The standard ML-estimated volume per atom of Ag₂HgGeTe₄ is 30.4 Å³/atom.

The standard ML-estimated volume per atom of orthorhombic Cs₂Zr₄ZnO₁₀ [No. 19] is 14.60 Å³/atom.

The standard ML-estimated volume per atom of GdSbO₃ is 15.80 Å³/atom.